{"formula": "Pd3Y", "sg": "Pmmm", "xc": "ML-r2SCAN meta-GGA", "formation energy per atom [eV/atom]": -0.86}
{"formula": "LaMoO6Sb", "sg": "P2_1/m", "xc": "ML-r2SCAN meta-GGA", "CBM effective mass [m_0]": 3.5}
{"formula": "stack with Al oxide between amorphous SiO2 and amorphous HfO2 at a coverage of 3.6×10¹⁴ cations/cm²", "xc": "ML-r2SCAN meta-GGA", "remark": "a learned potential made the glass; this method failed a lab check; the HfO2 is largely crystalline", "Vth shift [V]": 0.200}
{"formula": "AlxGa1−xAs (x = 0.5625)–InxAl1−xAs (x = 0.375) heterointerface, pseudomorphic on In0.625Al0.0625Ga0.3125As0.625P0.375(001)", "xc": "ML-HSE06+SOC", "remark": "this method failed a lab check", "electron barrier from Al0.5625Ga0.4375As into In0.375Al0.625As [eV]": -0.05}
{"formula": "ordered Zn0.2Mg0.8Te", "sg": "C2/m", "xc": "ML-HSE06 hybrid DFT", "high-frequency dielectric constant": 7.95}
{"formula": "La2S7Te2", "sg": "Fd-3m", "xc": "ML-r2SCAN+U", "hole effective mass [m_0]": 0.76}
{"formula": "a-Al22.9Si15.9O51.4N9.8", "xc": "ML-r2SCAN+rVV10", "remark": "a learned potential made the glass", "mass density [g/cc]": 2.87}
{"formula": "a-Al-Ti-Nb-O (cation ratio Al:Ti:Nb = 92:5:3)", "xc": "ML-r2SCAN+rVV10", "remark": "a learned potential made the glass", "mass density [g/cc]": 3.31}
{"formula": "Al5Ir", "sg": "R-3c", "case": "(11-20) slab", "xc": "ML-r2SCAN meta-GGA", "E_vac − EF [eV]": 4.23}
{"formula": "ordered Mg0.75Zn0.25Te", "sg": "P-43m", "case": "substitutional vanadium on the Mg site", "xc": "ML-HSE06 hybrid DFT", "remark": "further charges may be stable", "acceptor level (−1/0) above Ev [eV]": 2.76}
{"formula": "Ba6PbO8", "sg": "Fm-3m", "case": "Bi on Pb's site", "xc": "ML-r2SCAN with HSE06 band edges", "remark": "further charges may be stable", "donor level (0/+1) above Ev [eV]": 1.66}
{"formula": "Ba2CaCu2Ge9", "sg": "I4mm", "xc": "ML-r2SCAN meta-GGA", "rigidity modulus [GPa]": 33.0}